Estimates for ideal, clean interfaces

According to ML-r2SCAN+rVV10, Ac(110) on Pd3Sn(111) has a separation work of 2.5 J/m2. At the ML-r2SCAN+rVV10 level, WC(10-10) on Ba3MgNb2O9(01-11) (remark: this method failed a lab check: work of separation) shows a separation work of 1.4 J/m2. At the ML-r2SCAN+rVV10 level, Nb2GaC(0001) on IrO2(110) shows a separation work of 5 J/m2. According to ML-r2SCAN+rVV10, TaS3(10-1) on Sr3BiN(100) (remark: this method failed a lab check: work of separation) has a separation work of 1 J/m2.